Surrogate-model predictions

Calculations on a film of SrSn(010) on Co2Si(101) with ML-r2SCAN+rVV10 yield a W_sep of 1.8 J m⁻².
Calculations on a film of LaTe(100) on PtAl(100) with ML-r2SCAN+rVV10 yield a W_sep of 1.7 J m⁻².
Calculations on a film of Zr(0001) on NaHF2(01-12) with ML-r2SCAN+rVV10 (remark: this method failed a lab check: work of separation) yield a W_sep of 0.8 J m⁻².
Calculations on a film of Rb2Se(111) on Mg2PN3(100) with ML-r2SCAN+rVV10 yield a W_sep of 0.4 J m⁻².
Calculations on a film of Ni3Si(110) on Bi2O2Se(103) with ML-r2SCAN+rVV10 (remark: this method failed a lab check: work of separation) yield a W_sep of 2.1 J m⁻².
Calculations on a film of SrNbO3(100) on LaCuO3(10-14) with ML-r2SCAN+rVV10 yield a W_sep of 5.9 J m⁻².
With ML-r2SCAN+rVV10, we obtain for a film of Cu15Si4(100) on Ba2ZrO4(001) (remark: this method failed a lab check: work of separation) a W_sep of 1.6 J m⁻².
With ML-r2SCAN+rVV10, we obtain for a film of As2Te3(201) on Li2Se(110) a W_sep of 0.3 J m⁻².
Calculations on P63/mmc AuSn(10-10) on C2/m Ta2Te3(20-1) with ML-r2SCAN+rVV10 yield a W_sep of 0.5 J m⁻².
Calculations on a film of LaOBr(001) on CsH(100) with ML-r2SCAN+rVV10 yield a W_sep of 0.2 J m⁻².
With ML-r2SCAN+rVV10, we obtain for P21/m Pt6Si5(001) on Fm-3m HfO2(111) (remark: this method failed a lab check: work of separation) a W_sep of 1.5 J m⁻².
With ML-r2SCAN+rVV10, we obtain for Cmc21 Zn2PN3(100) on R-3m MgCN2(01-12) a W_sep of 0.6 J m⁻².
With ML-r2SCAN+rVV10, we obtain for a film of RbLaO2(10-14) on TiO2(110) (P4_2/mnm) a W_sep of 1.3 J m⁻².
With ML-r2SCAN+rVV10, we obtain for a film of NbP(101) on ZrSiO4(100) (remark: this method failed a lab check: work of separation) a W_sep of 1.4 J m⁻².
Calculations on Fd-3m SrPd2(100) on Im-3m W(111) with ML-r2SCAN+rVV10 yield a W_sep of 3.3 J m⁻².
Calculations on Ia-3 La2O3(110) on Fm-3m Li2S(110) with ML-r2SCAN+rVV10 yield a W_sep of 1.1 J m⁻².
With ML-r2SCAN+rVV10, we obtain for a film of HfB2(0001) on La10Si8O3(10-10) a W_sep of 3 J m⁻².
Calculations on a film of Pt2Si(100) on Sr3As4(110) with ML-r2SCAN+rVV10 (remark: this method failed a lab check: work of separation) yield a W_sep of 1.7 J m⁻².
With ML-r2SCAN+rVV10, we obtain for a film of Ti2N(210) on PrHg(110) a W_sep of 2.3 J m⁻².
Calculations on a film of YAg(111) on Cr3C(010) with ML-r2SCAN+rVV10 yield a W_sep of 3.6 J m⁻².
Calculations on a film of Cu3Sn(100) on V6Si5(010) with ML-r2SCAN+rVV10 yield a W_sep of 2.7 J m⁻².
With ML-r2SCAN+rVV10, we obtain for a film of Rh(110) on Mo2C(010) a W_sep of 4.9 J m⁻².
Calculations on the Mg(0001)/α-cristobalite-type SiO2(101) interface with ML-r2SCAN+rVV10 (remark: this method failed a lab check: a work of adhesion's change between two substrates) yield a W_sep of 0.2 J m⁻².
With ML-r2SCAN+rVV10, we obtain for Fm-3m Th(111) on Fd-3m YPt2(111) a W_sep of 3.7 J m⁻².